# Surrogate-model predictions for materials that may not exist (not simulated directly)

With ML-r²SCAN, we obtain for CsBaAu3 (Fmmm) a formation energy of -0.57 eV/atom.
Calculations on Cs1 F1 H2 Sr1 (P1, no. 1) with ML-HSE yield a formation energy of -1.41 eV/atom.